Estimates for ideal, clean interfaces

1. Ta2AlC(0001) (P63/mmc) with a Mo3Si(100) (Pm-3n) overlayer: ML-estimated r2SCAN+rVV10 work of separation 5 J/m²
2. SmRh(110) (Pm-3m) with a NbGe2(0001) (P6222) overlayer: ML-estimated r2SCAN+rVV10 work of separation 2.9 J/m²
3. I41/amd TiO2(112) on I-42d ZnSiAs2(100): ML-estimated r2SCAN+rVV10 work of separation 0.6 J/m²
4. BaTiO3(010) (Amm2) with a ScSi(010) (Cmcm) overlayer: ML-estimated r2SCAN+rVV10 (remark: this method failed a lab check: work of separation) work of separation 1.5 J/m²